Surrogate-model predictions

We ran ML-predicted HSE06 on the (Be_{C} + N_{i}) complex in cubic C (Fd-3m) and found that its binding energy of the complex (positive if bound) for (Be_{C}–N_{i})^{0} formed from Be_{C}^{-1} + N_{i}^{+1} is 4.56 eV.
When B on Ga's site next to Na on Ga's site in wurtzite GaN (P63mc) is calculated with ML-HSE06 (remark: shallow levels aren't counted), the transition level ε(+1/0) measured down from the CBM is 2.94 eV.
We ran ML-HSE06 on Sc on Al's site next to interstitial O in wurtzite AlN (P63mc) (remark: shallow levels aren't counted) and found that its transition level ε(+1/0) measured from the VBM is 0.39 eV.
When the (Ag_{Hf} + N_{O}) complex in m-HfO2 is calculated with ML-estimated HSE06, the binding energy of the complex (positive if bound) for (Ag_{Hf}–N_{O})^{+1} formed from Ag_{Hf}^{-1} + N_{O}^{+2} is 3.12 eV.
When the (S_{N} + Zr_{Si}) complex in β-Si3N4 (P63/m) is calculated with ML-HSE06, the binding energy of the complex (positive if bound) for (S_{N}–Zr_{Si})^{-3} formed from S_{N}^{-1} + Zr_{Si}^{-2} is 0.37 eV.
When H hopping between interstitial positions in α-quartz SiO2 (P3221) (-1 charge state) is calculated with estimated HSE06, the migration barrier is 0.74 eV.
We ran ML-estimated HSE06 on the (Lu_{La} + H_{i}) complex in rhombohedral LaAlO3 and found that its binding energy of the complex (positive if bound) for (Lu_{La}–H_{i})^{+1} formed from Lu_{La}^{0} + H_{i}^{+1} is 0.21 eV.
When the (Y_{Al} + Zr_{Al}) complex in corundum (Al2O3) is calculated with estimated HSE06 (remark: shallow levels aren't counted), the transition level ε(+1/0) measured from the VBM is 5.96 eV.
We ran ML-estimated r2SCAN on Cu hopping between interstitial positions in anatase TiO2 (I41/amd) (+3 charge state) and found that its migration barrier is 1.07 eV.
We ran ML-HSE06 on Si-vacancy-assisted migration of Si-site Sn in 4H-SiC (P63mc) (-1 charge state) and found that its migration barrier is 4.02 eV.
We ran ML-predicted HSE06 on the (Fe_{Si} + Sb_{Hf}) complex in tetragonal HfSiO4 (I41/amd) (remark: shallow levels aren't counted) and found that its transition level ε(+1/0) measured from the VBM is 1.29 eV.
When Ag on Zn's site next to a vacancy of In in InGaZnO4 (P2/m) (an ordered alloy) is calculated with ML-HSE06, the binding energy of the complex (positive if bound) for (Ag_{Zn}–V_{In})^{-1} formed from Ag_{Zn}^{-1} + V_{In}^{0} is 0.33 eV.
When As on Ge's site next to interstitial vanadium (V, which isn't a vacancy) in diamond-cubic Ge (Fd-3m) is calculated with ML-estimated HSE06 (remark: shallow levels aren't counted), the transition level ε(+1/0) measured from the VBM is 0.54 eV.
We ran estimated r2SCAN on Ti-vacancy-assisted migration of Ti-site In in rock-salt TiC (Fm-3m) and found that its migration barrier is 5.33 eV.
We ran ML-HSE06 on the (Mg_{Ga} + W_{Ga}) complex in β-Ga2O3 (remark: shallow levels aren't counted) and found that its transition level ε(+2/+1) measured from the VBM is 2.19 eV.
When the (Lu_{Zn} + Se_{S}) complex in zinc-blende ZnS is calculated with surrogate HSE06, the binding energy of the complex (positive if bound) for (Lu_{Zn}–Se_{S})^{-1} formed from Lu_{Zn}^{-1} + Se_{S}^{0} is 0.22 eV.